ML estimates for real and hypothetical materials:

## tetragonal La₂MgRb₃Zn₄ (P4̄m2, tetragonal)
ML-r2SCAN meta-GGA results
real permittivity ε′ at 633 nm: -7

## hexagonal Sc₂CuAl₃ (P6₃/mmc, hexagonal)
ML-r2SCAN meta-GGA results
real permittivity ε′ at 633 nm: -2

## hexagonal Zr₁₀FeCo₈Ni (P6̄2c, hexagonal)
ML-r2SCAN meta-GGA results
real permittivity ε′ at 633 nm: 5

## monoclinic Ba₃ThIr (C2/m, monoclinic)
ML-r2SCAN meta-GGA results
real permittivity ε′ at 633 nm: -1

## AgAuSe2 (C2/m)
ML-r2SCAN meta-GGA results
real permittivity ε′ at 633 nm: 4

## tetragonal HfNb₄Mn₅ (P4/mmm, tetragonal)
ML-r2SCAN meta-GGA results
real permittivity ε′ at 633 nm: 17

## ErRe2O6 (P21/c)
ML-r2SCAN meta-GGA results
real permittivity ε′ at 633 nm: 2

## YbTi2Te4 (C2/m)
ML-r2SCAN meta-GGA results
real permittivity ε′ at 633 nm: 8